Machine-learning estimates, not calculations

4H-silicon carbide in P63mc, pair made of a substitutional Pd impurity at the Si site and an interstitial O atom / ML-DFT-HSE06 (remark: shallow levels aren't counted) / ε(0/-1) − E_v: 1.37 eV
monoclinic hafnium dioxide, pair made of a substitutional Fe impurity at the Hf site and an interstitial Be atom / ML-predicted DFT-HSE06 (remark: shallow levels aren't counted) / ε(0/-2) − E_v: 5.02 eV